Estimates, from a fitted model

Table. ML-estimated band gap [electronvolts].
Os$_{0.65}$Ru$_{0.35}$SbS | 0.93
KPbP$_2$S$_6$ | 2.75
YOI (P4/nmm) | 4.66
ZnTe$_{0.19}$O$_{0.81}$ | 1.80
BeSnAs$_2$ | 1.20
CaCd2N2 | 1.23
AgCr$_{0.8}$Al$_{0.2}$Se$_2$ | 0.67
MnCo$_2$S$_4$ (R$\bar{3}$m) | 0.60
Mg$_{0.02}$Sr$_{1.98}$NbN$_3$ | 2.54
BaAs$_2$HF$_{13}$ | 7.59
B12Ga | 1.89
LaPSe$_2$S$_{1.2}$Pt$_{0.8}$ | 1.66
DyBS$_3$O$_{12}$ (C2/c) | 7.43
SrCdSnTe4 | 1.03
Nd0.6Pr2.4CBr5 | 1.05
ZnCd$_{0.97}$Cu$_4$Sn$_2$Hg$_{0.03}$S$_8$ (P$\bar{4}$2m) | 1.31
Ge$_{0.26}$Sn$_{0.74}$O$_2$ | 3.84
HfS1.9Te0.1 | 1.47
Mo$_{0.85}$Ta$_{0.15}$Se$_2$ | 1.17
ZnH$_5$PbBr$_3$N$_2$ (Pm$\bar{3}$m) | 3.25
Li$_{1.8}$Na$_{0.2}$Ge$_2$O$_5$ | 5.47
NaYW0.6Te3.4O10 | 3.62
CsBa$_4$InSn$_2$O$_{10}$ | 3.48
CaTl$_4$Se$_3$ | 1.04